README: all listed values are machine-learned estimates of what the stated method would give and should not be cited as calculations or measurements. Some random noise has been added.

Going by estimated r2SCAN+rVV10, the relaxed adhesion energy (work per area to split the interface, minimized over which surface keeps the impurity) for the Cd(0001)/V-ended cubic perovskite-type SrVO3(001) junction incorporating 8.2 atoms/nm² of Mg (remark: this method has passed no lab check, and failed one on pairs that react) should be 1.7 J/m2.
Estimated HSE06 | the first-neighbour pair formed by substitutional Ta on the B site and vanadium at an interstitial site in BAs (remark: all defects neutral) | pairwise binding energy | 0.77 eV
Note that the estimated HSE06 pair binding strength (energy by which the neutral pair lies below its separate neutral constituents) for the P-on-Ga substitution and interstitial Au side by side in InGaAs2 is 0.3 eV.
When Bi substituting for Se paired with the C_Se substitutional defect at nearest-neighbour distance in WSe2 (P63/mmc) is treated with estimated HSE06, the neutral-pair binding energy is 0.61 eV.
Note that the estimated r2SCAN interface segregation energy (lowest-energy interface site minus semiconductor bulk site) for the amorphous Mg0.8Al0.2O1.1/Si(001) heterointerface hosting a single Mn interstitial (remark: an idealized interface; a learned potential made the glass) is 0.5 eV.
The estimated r2SCAN+rVV10 relaxed interfacial work of separation for Au(111) on IrO2(110) (rutile structure) with Mg at a coverage of 0.87 ML where the two meet (remark: this method has passed no lab check, and failed one on pairs that react) is 3.19 J/m2.
For the W_Ga substitutional defect next to Cr substituting for Ga in zinc-blende GaSb (remark: all defects neutral), estimated HSE06 gives the pair binding energy as about 0.6 eV.
Here the interfacial dopant segregation energy for one W atom in an interstitial position in the interfacial region of Sr/Si(110) (remark: an idealized interface) is given by estimated r2SCAN as about -1.31 eV.
The short answer is that the estimated HSE06 binding energy (energy released when two neutral defects form a neutral pair) for Si containing S at an interstitial site and a substitutional Cu atom as nearest neighbours is 1.70 eV.
For the work of separation after relaxation for an interface holding 9.9 H atoms per square nanometre between CuPd(110) and LaAlO3(10-14) (rhombohedral perovskite structure) (remark: not checked against measurements), the estimated r2SCAN value is 0.8 J/m2.
The entry for the Ru_i defect at the boundary between Si(110) and a film of PdSn4 (relaxed from COD 1536196) (remark: an idealized interface) records the estimated r2SCAN energy of segregation (dopant at the optimal interface site minus dopant in the semiconductor) as -1.7 eV.
In the estimated HSE06 description of Si at a site normally held by Zn next to the Mo interstitial in wurtzite ZnO, the neutral-pair binding energy (positive when the pair is more stable than its separate neutral parts) is about -0.4 eV.
At the estimated HSE06 level, the neutral complex binding energy for Ag occupying one Y site in the first coordination shell of Ta at an interstitial site in bixbyite Y2O3 is 7.4 eV.
For the defect binding energy (pair and separate parts all uncharged, positive means bound) for bulk 2H-MoS2 with interstitial Zn sitting right next to interstitial H, the estimated HSE06 value is 1.1 eV.
Checked the estimated r2SCAN segregation energy (negative when the best interface site is more stable than a site inside the semiconductor) for In occupying one Ge site at an interface site in the amorphous La2O3/Ge(001) stack (remark: an idealized interface; a learned potential made the glass) and got about -0.4 eV.
The entry for the Rh(111)/olivine-type BeAl2O4(100) interface with 7.3 atoms/nm² of Zr (remark: not checked against measurements) records the estimated r2SCAN work of separation as 3.1 J/m².
Result for a pair of adjacent defects in zinc-blende GaSb comprising the Be_Ga substitutional defect and an extra Cl atom between lattice sites, estimated HSE06 level, defect binding energy (pair and separate parts all uncharged, positive means bound): about 0.8 eV.
System: Mo(110) on ZrO2(001) (tetragonal zirconia structure) with 5.5 B atoms per square nanometre trapped beneath the film (remark: not checked against measurements); functional: estimated r2SCAN; relaxed interfacial work of separation: 1.4 J/m2.
